Properties predicted by machine learning for materials that may not exist (not first-principles results)

According to ML-r²SCAN, ZnCo<sub>4</sub>Mo (P4/mmm) has a predicted bandgap energy of 0.00 eV.
According to ML-r²SCAN, Ca16ZnGa4Cu3 (Pm) has a bulk modulus of 28.4 GPa.
At the ML-r²SCAN level, Hg and Nb on each other's sites in HgNbO<sub>4</sub> (P2<sub>1</sub>/c) (charge: 0) shows a formation energy of a close antisite pair of 1.72 eV.
According to ML-r²SCAN, melt-quenched amorphous (ZnO)₀.₆₉₈(In₂O₃)₀.₁₄₂(SnO₂)₀.₁₁₈(Ga₂O₃)₀.₀₄₁ (remark: a learned potential made the glass) has a static relative permittivity ε<sub>r</sub> of 14.1.
According to ML-HSE06, AgSr<sub>2</sub>InTe<sub>4</sub>(001) (I-42m) (from the bulk band edges) has an E<sub>vac</sub> − E<sub>VBM</sub> of 5.79 eV.
At the ML-r²SCAN level, Fe<sub>3</sub>Ga(10-10) (P6<sub>3</sub>/mmc) shows a sulfur adsorption energy calculated with the r²SCAN functional of -2.06 eV.
At the ML-HSE06 level, UFeGeBiS<sub>6</sub> (P-1) shows a predicted bandgap energy of 1.74 eV.
According to ML-r2SCAN with hybrid band edges, amorphous Y<sub>0.6</sub>Ta<sub>0.4</sub>Se<sub>1.9</sub> deposited on gallium nitride (remark: a learned potential made the glass; this method failed a lab check) has an electron injection barrier of 0.84 eV.
At the ML-r2SCAN+U level, a neutral V<sub>F</sub> center in CrOF (Pmn2<sub>1</sub>) (F-rich limit) shows a ΔE<sub>f</sub> of 5.58 eV.
At the ML-HSE06 level, S on F's site in ZnF2 (P42/mnm) (remark: further charges may be stable) shows a (+1/0) defect level above the top of the valence band of 1.70 eV.
According to ML-r²SCAN, Al<sub>16</sub>V<sub>7</sub>Zn<sub>8</sub>Pt (C2/m) has a ħω_p of 1.99 eV.
According to ML-r²SCAN, YSc9ZnGa7 (Pca21) has a bulk modulus of 78 GPa.
According to ML-HSEsol, SiC4 (Cmc21) (remark: without LO-TO splitting) has a top zone-centre optical mode of 1987 1/cm.
At the ML-r²SCAN level, amorphous zirconia covered by HfCa (remark: a learned potential made the glass; this method failed a lab check) shows an effective workfunction Φ<sub>eff</sub> of 3.56 eV.
According to ML-r²SCAN, the (10-10) surface of Ag3InHfO5 (P31m) has an E<sub>vac</sub> − E<sub>VBM</sub> of 5.68 eV.
At the ML-HSE06 level, a Nb<sub>Zr</sub> center in cubic ZrOS (remark: further charges may be stable) shows a (0/-1) defect level above the top of the valence band of 2.63 eV.